Rough figures, taken from calculations and perturbed at random

Ag, diffusion of the In<sub>Ag</sub>-V<sub>Ag</sub> complex
functional: approximate r2SCAN
migration barrier (in all three dimensions): 0.44 eV

MgO, Ti<sub>i</sub> migration, 4+ charge state
functional: approximate HSE06
remark: In r2SCAN another form that isn't compact lies up to 0.3 eV below the one that the barrier counts from
migration barrier (in all three dimensions): 2 eV

bulk 2H-WSe<sub>2</sub>, Ar<sub>i</sub> migration, neutral charge state
functional: approximate HSE06
remark: r2SCAN's barrier changed by -0.32 eV from the smaller supercell to the larger, so it may not be converged in the cell's size
migration barrier (within the (0 0 1) plane): 1.3 eV

AlAs, Cr<sub>i</sub> migration, 1+ charge state, unpaired electrons: 5
functional: approximate r2SCAN
migration barrier (in all three dimensions): 0.73 eV

β-Ga<sub>2</sub>O<sub>3</sub>, P<sub>i</sub> migration, 5+ charge state
functional: approximate HSE06
remark: In r2SCAN a form with the displaced host atom further from the guest, or the host further rearranged, lies up to 0.2 eV below the lowest compact form
migration barrier (along [0 1 0]): 2.27 eV

cuprite Cu<sub>2</sub>O, Mo<sub>i</sub> migration, 2+ charge state
functional: approximate HSE06
remark: The search reached its limit of time before it had tried every likely hop, so a lower path is likelier than usual
migration barrier (in all three dimensions): 1.28 eV

tetragonal SrTiO<sub>3</sub>, B<sub>i</sub> migration, 3+ charge state
functional: approximate HSE06
migration barrier (in all three dimensions): 2.39 eV

GaP, N<sub>i</sub> migration, 1- charge state
functional: approximate r2SCAN
migration barrier (in all three dimensions): 2.42 eV

ZrSiO4 (I41/amd), P migration by the interstitial mechanism, zircon-type, charge +5
functional: approximate HSE06
remark: r2SCAN's barrier changed by -0.30 eV from the smaller supercell to the larger, so it may not be converged in the cell's size; In r2SCAN a form with the displaced host atom further from the guest, or the host further rearranged, lies up to 0.6 eV below the lowest compact form
migration barrier (along [0 0 1]): 1.29 eV

Ir, diffusion of the Au<sub>Ir</sub>-V<sub>Ir</sub> complex
functional: approximate r2SCAN
migration barrier (in all three dimensions): 2.26 eV

4H-SiC, Cu<sub>i</sub> migration, 1+ charge state
functional: approximate r2SCAN
migration barrier (in all three dimensions): 1.58 eV

ordered crystalline InGaZnO<sub>4</sub>, Br<sub>i</sub> migration, 1- charge state
functional: approximate r2SCAN
remark: r2SCAN's barrier changed by -0.40 eV from the smaller supercell to the larger, so it may not be converged in the cell's size; In r2SCAN another form that isn't compact lies up to 0.2 eV below the one that the barrier counts from
migration barrier (along [0 1 0]): 0.92 eV

BN (F-43m), F migration by the interstitial mechanism, zinc-blende, charge -1
functional: approximate r2SCAN
remark: r2SCAN's barrier changed by -0.42 eV from the smaller supercell to the larger, so it may not be converged in the cell's size
migration barrier (in all three dimensions): 0.9 eV

Ge, diffusion of the Bi<sub>Ge</sub>-V<sub>Ge</sub> complex, 2- charge state, unpaired electrons: 1
functional: approximate r2SCAN
remark: At the lowest form or the saddle a carrier is only weakly bound, and spreads over much of the supercell; The program warned of excitonic_instability at the lowest form or on the highest hop, so an electronic state may not be the lowest
migration barrier (in all three dimensions): 1.11 eV

InP, Li<sub>i</sub> migration, 1+ charge state
functional: approximate HSE06
migration barrier (in all three dimensions): 0.85 eV

rutile SnO<sub>2</sub>, interstitial vanadium diffusion, 3+ charge state, unpaired electrons: 2
functional: approximate HSE06
migration barrier (along [0 0 1]): 0.89 eV

polar orthorhombic HfO<sub>2</sub>, Si<sub>i</sub> migration, 4+ charge state
functional: approximate HSE06
migration barrier (along [0 0 1]): 1.99 eV

YOF (R-3m), Zn migration by the interstitial mechanism, rhombohedral, charge +2
functional: approximate r2SCAN
migration barrier (within the (0 0 1) plane): 2.28 eV

Si (Fd-3m), B migration by the interstitial mechanism, diamond-cubic, charge +1
functional: approximate r2SCAN
migration barrier (in all three dimensions): 0.74 eV

CdTe, diffusion of the Ca<sub>Cd</sub>-V<sub>Cd</sub> complex, 2- charge state
functional: approximate r2SCAN
migration barrier (in all three dimensions): 1.18 eV

ordered ferroelectric Hf<sub>0.5</sub>Zr<sub>0.5</sub>O<sub>2</sub>, Pt<sub>i</sub> migration, 2+ charge state
functional: approximate r2SCAN
migration barrier (along [1 0 0]): 2.21 eV

C (Fd-3m), F migration by the interstitial mechanism, diamond-cubic, charge +1
functional: approximate HSE06
remark: The program warned of excitonic_instability at the lowest form or on the highest hop, so an electronic state may not be the lowest; At the highest saddle the closed shell isn't the lowest electronic state; If the spin changes on the way, to 2 unpaired electrons, the barrier in HSE06 could be as low as 4.49 eV
migration barrier (in all three dimensions): 4.61 eV

monoclinic ZrO<sub>2</sub>, Cl<sub>i</sub> migration, 1- charge state
functional: approximate HSE06
remark: The r2SCAN search in 240 sites also met a path whose top is at only about 1.1 eV
migration barrier (within the (1 0 0) plane): 2.12 eV

ordered zinc-blende In<sub>0.5</sub>Ga<sub>0.5</sub>As, Ru<sub>i</sub> migration, 1+ charge state, unpaired electrons: 1
functional: approximate r2SCAN
remark: The search reached its limit of time before it had tried every likely hop, so a lower path is likelier than usual
migration barrier (within the (0 0 1) plane): 0.5 eV

α-quartz GeO<sub>2</sub>, Ta<sub>i</sub> migration, 2+ charge state, unpaired electrons: 1
functional: approximate r2SCAN
remark: In r2SCAN a form with the displaced host atom further from the guest, or the host further rearranged, lies up to 0.3 eV below the lowest compact form
migration barrier (along [0 0 1]): 0.98 eV

wurtzite BeO, Ar<sub>i</sub> migration, neutral charge state
functional: approximate r2SCAN
migration barrier (in all three dimensions): 0.96 eV

GaSb (F-43m), Hf migration by the interstitial mechanism, zinc-blende, charge +1, unpaired electrons: 3
functional: approximate r2SCAN
remark: If the spin changes on the way, to 1 unpaired electrons, the barrier in r2SCAN could be as low as 1.19 eV
migration barrier (in all three dimensions): 1.97 eV